Estimates for ideal, clean interfaces

At the surrogate r2SCAN+rVV10 level, the tetragonal Pt2Si (101)/tetragonal InBi (001) interface shows a work per unit area to separate the interface into two free surfaces of 1.3 J/m².
According to surrogate r2SCAN+rVV10, the cubic Mo3Ge (100)/orthorhombic CuSe2 (010) interface has a work per unit area to separate the interface into two free surfaces of 3 J/m².
According to surrogate r2SCAN+rVV10, the hexagonal Re (0001)/SiO2 (101) [P4_12_12] interface (remark: this method failed a lab check: work of separation) has a work per unit area to separate the interface into two free surfaces of 2.6 J/m².
According to surrogate r2SCAN+rVV10, the tetragonal Pt2Si (100)/A15 W (110) interface has a work per unit area to separate the interface into two free surfaces of 4.4 J/m².
According to surrogate r2SCAN+rVV10, P6/mmm YCu5(0001) on I-42m Cu2HgSiTe4(110) (remark: this method failed a lab check: work of separation) has a work per unit area to separate the interface into two free surfaces of 1.9 J/m².
According to surrogate r2SCAN+rVV10, the tetragonal WB (001)/face-centered cubic Pt (110) interface has a work per unit area to separate the interface into two free surfaces of 4.7 J/m².
According to surrogate r2SCAN+rVV10, I41/amd TbVO4(100) on P-3m1 MgCl2(0001) has a work per unit area to separate the interface into two free surfaces of 0.3 J/m².
At the surrogate r2SCAN+rVV10 level, the AgMg (110)/AlF3 (11−20) (rhombohedral trifluoride structure) interface (remark: this method failed a lab check: a work of adhesion's change between two substrates) shows a reversible work per unit area to separate the interface into two free surfaces of 0.5 J/m².
At the surrogate r2SCAN+rVV10 level, the cubic ZnAl2O4 (100)/tetragonal ZnSiAs2 (100) interface shows a work per unit area to separate the interface into two free surfaces of 1.1 J/m².
At the surrogate r2SCAN+rVV10 level, the Sn (100)/N-terminated TaN (10−12) (tungsten carbide structure) interface (remark: this method has passed no lab check, and failed one on pairs that react) shows a reversible work per unit area to separate the interface into two free surfaces of 1.2 J/m².
According to surrogate r2SCAN+rVV10, the C49 ZrSi2 (010)/orthorhombic GeSe (100) interface (remark: this method failed a lab check: work of separation) has a work per unit area to separate the interface into two free surfaces of 1.9 J/m².
At the surrogate r2SCAN+rVV10 level, the tetragonal TaAs (001)/cubic Si (100) interface (remark: this method failed a lab check: work of separation) shows a work per unit area to separate the interface into two free surfaces of 3.6 J/m².
According to surrogate r2SCAN+rVV10, the tetragonal CrO2 (100)/body-centered cubic W (110) interface has a work per unit area to separate the interface into two free surfaces of 2.8 J/m².
According to surrogate r2SCAN+rVV10, the monoclinic Y2Si2O7 (110)/orthorhombic K2PtS2 (011) interface has a work per unit area to separate the interface into two free surfaces of 1 J/m².
According to surrogate r2SCAN+rVV10, the tetragonal Pd4S (100)/cubic RuAl (110) interface has a work per unit area to separate the interface into two free surfaces of 3.7 J/m².
At the surrogate r2SCAN+rVV10 level, the cubic Ca (111)/rhombohedral NaYS2 (0001) interface (remark: this method failed a lab check: work of separation) shows a work per unit area to separate the interface into two free surfaces of 0.6 J/m².